# ML estimates for known or invented materials (not simulated directly)

At the ML-r²SCAN+rVV10 level, Bi(0001)/TeO$_2$(100) shows a spacing of 2.84 Å.

According to ML-r²SCAN shifted to the HSE06 gap + SOC, rubidium lead trifluoride [Pm$\bar{3}$m, cubic] has a predicted onset above band gap of 0.052 eV.

At the ML-HSE06 + SOC level, In0.4375Ga0.5625As0.6875Sb0.3125/CdSe on AlSb(001) shows a predicted first layer's gap of 0.175 eV.

According to ML-r²SCAN + SOC, Rb2GdScO4 [Pnnm] has a valence spin splitting coefficient α of 0.0000 eV Å.

At the ML-r²SCAN+U level, Ce$_8$Pa$_2$Ni$_7$Te$_7$O$_{49}$ [P$\bar{1}$, triclinic] shows a distance to the next conduction band of 0.03 eV.

At the ML-r²SCAN level, Sc$_4$ZrPt [I4/m, tetragonal] shows an interband ε2 (1.25 eV) of 28.3.

According to ML-r²SCAN+rVV10, As$_{18}$H$_{12}$ [P3m1, trigonal] has a cohesive energy of 2.71 eV/atom.

According to ML-r²SCAN, La$_3$Mg$_2$Zn$_7$ [R$\bar{3}$m, rhombohedral] has a states at Fermi level of 0.62 per eV per atom.

At the ML-r²SCAN level, Ba$_3$Au$_2$Zn$_9$ [Immm, orthorhombic] shows an absorption of a small sphere in water (700 to 1350 nm) of 5.35 μm²/μm³.

According to ML-r²SCAN+U shifted to the HSE06 gap, Ba$_3$MnSb$_2$O$_9$ [C2/c, monoclinic] has a birefringence at long wavelengths of 0.0202.

According to ML-r²SCAN, Co$_4$Ni$_{10}$IrRu [Pbam, orthorhombic] has a spin polarisation at Fermi level of -58 %.

At the ML-r²SCAN level, Bi2S3O12 [C2/c] shows a formation energy with spin-orbit coupling of -1.43 eV/atom.

At the ML-HSE06 + SOC level, the interface of GaAsSb (50% Sb) with InAlAs (18.75% In), strained to In$_{0.0625}$Ga$_{0.9375}$P (001) shows a predicted first layer's gap of 0.67 eV.

At the ML-r²SCAN level, YRh$_3$Si$_2$ [P6/mmm, hexagonal] shows an interband ε2 (0.75 eV) of 28.5.

At the ML-r²SCAN with HSE06 band edges level, I on Te's site in Ga2Te3 [Imm2] (remark: further charges may be stable) shows a transition level below conduction band (+1/0) of 0.13 eV.

According to ML-r²SCAN, ZrScGa10Mo2Pt2 [Pmm2] has an interband ε2 (5 eV) of 12.4.